Compound & Symmetry & Functional & Remark & Result \\
\hline
tetragonal Th4Ge3S & I4/mmm, #139 & ML-HSE06+D3 & - & estimated energy band gap 0.00 eV \\
rhombohedral Mg4ZnIn2 & R-3m, #166 & ML-r2SCAN & - & Drude plasma energy ħΩ_p 6.09 eV \\
glassy Al2O3-ZrO2-SiO2 (molar ratio 43.9:28.8:27.3) & - & ML-r²SCAN+rVV10 & a learned potential made the glass & formation energy E_f -3.25 eV per atom \\
monoclinic SrCeCuS4(101) surface & P21/m, #11 & an ML model of the study of adsorption in HSE06+D4 (starting from r²SCAN's structures) & - & H* adsorption energy ΔE_ads (hybrid DFT, HSE06+D4) -0.62 eV \\
cubic cadmium selenide (100)/lithium oxide (111), coincidence cell 2 & - & ML-r²SCAN+rVV10 & this method failed a lab check & work per unit area to separate the interface into two free surfaces 0.52 J/m2 \\
Ba2MnCl6 & P21/c & ML-r²SCAN+U+rVV10 & - & estimated energy band gap 4.55 eV \\
tetragonal Sr3Gd2O7(101) surface & I4/mmm, #139 & ML-r2SCAN & - & work function φ 4.10 eV \\
monoclinic Hf2TiRh3PdTe4 & Pm, #6 & ML-r2SCAN & - & ΔH_f -0.79 eV per atom \\